Predictions of a model fitted to DFT for materials that may not exist (not first-principles results):

| compound | space group | method | unscreened plasma frequency [eV] |
|---|---|---|---|
| CaSr₃Hf₂ | Pmc2₁ | ML-r²SCAN | 1.54 |